## Zr dissolved in Au at 700 K
ML-r²SCAN results
free energy of solute segregation to grain boundaries: -0.19 eV

## Ru7Pd2La14Ca13 (space group P31m, #157)
ML-r²SCAN results
remark: without LO-TO splitting
ω_max(Γ): 184 cm⁻¹